# Predictions of a model fitted to DFT for possibly hypothetical materials (not simulated directly)

1. Na3ZrTeI5 (Cm): ML-HSE06 hybrid DFT predicted band gap 2.3 eV
2. CaPb15Hf16O48 (Imm2): ML-HSE06 hybrid DFT predicted band gap 3.7 eV